Estimated by a model fitted to DFT

With ML-r²SCAN, we obtain for migration of the In interstitial in polar orthorhombic HfO2 in Pca21 (charge state +1) a migration barrier of 1.65 eV.
With surrogate HSE06, we obtain for Be on Al's site next to Ti on Al's site in theta-Al2O3 in C2/m an E_bind (Be_Al^-1 + Ti_Al^0 → (Be_Al–Ti_Al)^-1, positive = bound) of 0.17 eV.